# Machine-learning estimates for possibly hypothetical materials (not simulated directly)

Crystal & Space group & Functional & Static dielectric constant \\
\hline
ZnBe3WN4 & R3m & ML-r2SCAN & 17.0 \\
rubidium gallium tin fluoride RbGaSnF₆ & P312, #149 & ML-r2SCAN & 13.3 \\
C₁₃H₁₈BrNO₂ & P2₁, #4 & ML-PBEsol & 3.89 \\
ZnGeAsSb & Cc, #9 & ML-r2SCANh & 16.4 \\
AgSbS2 & P21/c & ML-r2SCAN and r2SCAN+rVV10 & 21.7 \\
Al₂AsP & I4̄2d, #122 & ML-r2SCAN and r2SCAN+rVV10 & 10.0 \\
Cu₂B₂O₅ & C2/m, #12 & ML-r2SCAN & 6.9 \\
RaCu3O4 & Cmmm & ML-PBEsol+U & 12.3 \\